Output of a DFT surrogate for possibly hypothetical materials (not first-principles results):

With ML-DFT (r2SCAN), we obtain for Fe62P29In9 glass (remark: a learned potential made the glass) a mean bond length of 2.586 Å.

With ML-r2SCAN+rVV10, we obtain for amorphous Ta53Si31Hf16 oxide (remark: a learned potential made the glass) a mean bond length of 1.889 Å.

With ML-DFT (r2SCAN), we obtain for Mo60Al31W9 glass (remark: a learned potential made the glass) a mean bond length of 2.843 Å.

With ML-r2SCAN+rVV10, we obtain for amorphous P45Y55 at 2.513 g/cm³ (remark: a learned potential made the glass) a mean bond length of 2.560 Å.

Calculations on amorphous Ge34Sb26S40 with ML-r2SCAN+rVV10 (remark: a learned potential made the glass) yield a mean bond length of 2.487 Å.

With ML-r2SCAN+rVV10, we obtain for amorphous La0.62Si0.19Hf0.19O1.01N0.454 (remark: a learned potential made the glass) a mean bond length of 2.333 Å.

Calculations on amorphous As26Ag5Se47Ta22 with ML-r2SCAN+rVV10 (remark: a learned potential made the glass) yield a mean bond length of 2.528 Å.

Calculations on amorphous Sr33Y27Al20Te20 oxide with ML-r2SCAN+rVV10 (remark: a learned potential made the glass) yield a mean bond length of 2.277 Å.

Calculations on amorphous Hf0.92Sc0.08O1.524N0.29 with ML-r2SCAN+rVV10 (remark: a learned potential made the glass) yield a mean bond length of 2.117 Å.

With ML-r2SCAN+rVV10, we obtain for amorphous Si38H62 (1.948 g/cm3) (remark: a learned potential made the glass) a mean bond length of 2.186 Å.

Calculations on amorphous Zr0.89Mg0.11O0.548N0.895 with ML-r2SCAN+rVV10 (remark: a learned potential made the glass) yield a mean bond length of 2.161 Å.

Calculations on amorphous Zr59La17Al14S10 oxynitride with 50% N with ML-r2SCAN+rVV10 (remark: a learned potential made the glass) yield a mean bond length of 2.176 Å.

Calculations on amorphous 73.9La2O3-26.1HfO2 (mol%) with ML-r2SCAN+rVV10 (remark: a learned potential made the glass) yield a mean bond length of 2.410 Å.

Calculations on amorphous 46.9SnO2-38.9ZnO-14.3In2O3 (mol%) with ML-r2SCAN+rVV10 (remark: a learned potential made the glass) yield a mean bond length of 2.074 Å.

Calculations on amorphous Si56Te24P13Na7 oxide with ML-r2SCAN+rVV10 (remark: a learned potential made the glass) yield a mean bond length of 1.768 Å.

Calculations on amorphous Si68K25Ta7 oxide with ML-r2SCAN+rVV10 (remark: a learned potential made the glass) yield a mean bond length of 2.108 Å.

With ML-r2SCAN+rVV10, we obtain for amorphous 36.8Y2O3-34.2Al2O3-29.1WO3 (mol%) (remark: a learned potential made the glass) a mean bond length of 2.078 Å.

With ML-DFT (r2SCAN), we obtain for amorphous B47Ni24Mo29 (remark: a learned potential made the glass) a mean bond length of 2.386 Å.

Calculations on amorphous 58TiO2-42GeO2 (mol%) with ML-r2SCAN+rVV10 (remark: a learned potential made the glass) yield a mean bond length of 1.858 Å.

With ML-r2SCAN+rVV10, we obtain for amorphous In15Sb17Te65Se3 (remark: a learned potential made the glass) a mean bond length of 2.877 Å.

With ML-r2SCAN+rVV10, we obtain for amorphous Hf0.68Zr0.16Ca0.09Si0.07O0.82N0.727 (remark: a learned potential made the glass) a mean bond length of 2.147 Å.

With ML-r2SCAN+rVV10, we obtain for amorphous 92HfO2-8BaO (mol%) (remark: a learned potential made the glass) a mean bond length of 2.186 Å.

With ML-DFT (r2SCAN), we obtain for Co69Al18Mo13 glass (remark: a learned potential made the glass) a mean bond length of 2.584 Å.

With ML-r2SCAN+rVV10, we obtain for amorphous Al58Mg23Ge19 oxide (remark: a learned potential made the glass) a mean bond length of 1.858 Å.

Calculations on amorphous 53.3ZrO2-38TiO2-8.7Al2O3 (mol%) with ML-r2SCAN+rVV10 (remark: a learned potential made the glass) yield a mean bond length of 2.034 Å.

With ML-r2SCAN+rVV10, we obtain for amorphous As26Sc7Ag10Se57 (remark: a learned potential made the glass) a mean bond length of 2.527 Å.

With ML-r2SCAN+rVV10, we obtain for amorphous 94.9SiO2-4SrO-1Al2O3 (mol%) (remark: a learned potential made the glass) a mean bond length of 1.682 Å.

Calculations on amorphous 60Ta2O5-23In2O3-17Nb2O5 (mol%) with ML-r2SCAN+rVV10 (remark: a learned potential made the glass) yield a mean bond length of 2.016 Å.

With ML-r2SCAN+rVV10, we obtain for amorphous P38Al22B21Si19 oxide (remark: a learned potential made the glass) a mean bond length of 1.585 Å.

With ML-r2SCAN+rVV10, we obtain for amorphous Ta71La29 oxide (remark: a learned potential made the glass) a mean bond length of 2.163 Å.

With ML-r2SCAN+rVV10, we obtain for amorphous Nb81H13N6 (2.251 g/cm3) (remark: a learned potential made the glass) a mean bond length of 2.494 Å.

Calculations on amorphous Si80N20 (2.583 g/cm3) with ML-r2SCAN+rVV10 (remark: a learned potential made the glass) yield a mean bond length of 2.161 Å.